Neural-network predictions for known or invented materials.

We ran ML-r2SCAN+rVV10 on the (21-30) surface of Ta3MoS8 (P63/mmc) and found that its work function is 5.49 eV.

We ran ML-r2SCAN+rVV10 on UMg<sub>6</sub>K<sub>9</sub>Sb<sub>2</sub>S<sub>18</sub> (P2<sub>1</sub>/c, no. 14) and found that its isotropic average of the lattice thermal conductivity tensor at room temperature without isotopic disorder (phonon Boltzmann equation, r2SCAN meta-GGA) is 0.73 W m-1 K-1.